Rough figures, taken from calculations and perturbed at random

approximate r2SCAN meta-GGA run on Ta (tantalum metal) in No. 229, tin–vacancy pair moving on the tantalum sublattice, bcc finished: migration barrier (in all three dimensions) = 1.38 eV
approximate HSE06 hybrid DFT run on TiO2 in P42/mnm, In migration by the interstitial mechanism, rutile, charge +3 (remark: In r2SCAN a form with the displaced host atom further from the guest, or the host further rearranged, lies up to 0.5 eV below the lowest compact form) finished: migration barrier (in all three dimensions) = 1.3 eV
approximate r2SCAN meta-GGA run on BN (boron nitride) in No. 194, S_i migration, hexagonal, doubly negative finished: migration barrier (within the (0 0 1) plane) = 0.67 eV
approximate HSE06 hybrid DFT run on HfSiO4 (hafnium orthosilicate) in No. 141, chlorine–vacancy pair moving on the oxygen sublattice, zircon-type, triply positive finished: migration barrier (in all three dimensions) = 3.46 eV
approximate HSE06 hybrid DFT run on SiC in F-43m, Pd migration by the interstitial mechanism, 3C, charge +1, unpaired electrons: 1 finished: migration barrier (in all three dimensions) = 1.94 eV
approximate r2SCAN meta-GGA run on Cu2O (copper(I) oxide) in No. 224, Br_i migration, cuprite, singly positive (remark: The lowest form's or the saddle's largest moves, in the smaller cell and then in HSE06, add up to over 0.8 Å, so HSE06's value is less sure; At the lowest form the closed shell isn't the lowest electronic state; In r2SCAN, at the lowest form, the triplet lies only +0.01 eV from the closed shell before it relaxes, and no path was calculated in it) finished: migration barrier (in all three dimensions) = 0.05 eV
approximate r2SCAN meta-GGA run on La2O3 (lanthana) in No. 164, sulfur–vacancy pair moving on the oxygen sublattice, hexagonal, doubly positive finished: migration barrier (within the (0 0 1) plane) = 1.42 eV
approximate r2SCAN meta-GGA run on MgO in Fm-3m, Al migration by the interstitial mechanism, rock-salt, charge +3 finished: migration barrier (in all three dimensions) = 1.02 eV
approximate r2SCAN meta-GGA run on InP (indium(III) phosphide) in No. 216, B_i migration, zinc-blende, triply positive (remark: The lowest form's or the saddle's largest moves, in the smaller cell and then in HSE06, add up to over 0.8 Å, so HSE06's value is less sure) finished: migration barrier (in all three dimensions) = 1.05 eV
approximate HSE06 hybrid DFT run on GaN (gallium(III) nitride) in No. 186, Sn_i migration, wurtzite, doubly positive finished: migration barrier (within the (0 0 1) plane) = 1.35 eV
approximate HSE06 hybrid DFT run on GaP (gallium(III) phosphide) in No. 216, N_i migration, zinc-blende, net charge 0, unpaired electrons: 1 finished: migration barrier (in all three dimensions) = 1.77 eV
approximate HSE06 hybrid DFT run on GeO2 (germania) in No. 136, Au_i migration, rutile, singly positive finished: migration barrier (along [0 0 1]) = 1.06 eV